We used a machine-learned model to estimate what the named method would give for every value below; these are not calculations or measurements. Some random noise has been added.

Our ML-predicted HSE06 hybrid DFT estimate of the total binding energy (energy released on assembling the neutral cluster from isolated neutral defects) for the vacancy-centred C3V cluster in diamond-cubic Ge (Fd-3m, #227) is 0.4 eV.
In ML-predicted HSE06 hybrid DFT, the pairing energy (neutral defects, positive means attraction) associated with a complex of Cr in an interstitial position and Ni in an interstitial position (Cr_i–Ni_i) in rutile (TiO2) is about 0.0 eV.
In the case of Sn(100) deposited over a sheet density of 1.3e15 F atoms per cm² on Mo5Si3(101) (remark: this method has passed no lab check, and failed one on pairs that react), the relaxed separation energy per unit area from ML-predicted r2SCAN+rVV10 is 0.36 J/m2.
For the Bi-on-Si substitution where SrO meets SiGe(001) (remark: an idealized interface; a learned potential made the glass), the ML-predicted r2SCAN meta-GGA interfacial segregation energy (energy at the preferred interface site, taking the semiconductor interior as zero) is -0.2 eV.
